Values estimated by a neural network for real and hypothetical materials.

With ML-r²SCAN, we obtain for the (101̄4) Ba₃Ga₁₂Bi₆As₂O₃₅ surface in R3̄m an IP of 5.44 eV.
With ML-r²SCAN, we obtain for the (100) surface of BaMgTi2O6 in Amm2 an IP of 4.85 eV.
Calculations on the (021) surface of MgF2 in Cmcm with ML-r2SCAN+rVV10 yield an IP of 9.38 eV.
Calculations on the (100) ordered Sr₀.₂₅Ca₀.₇₅Cl₂ surface in Pm3̄m with ML-r2SCAN+D4 yield an IP of 7.53 eV.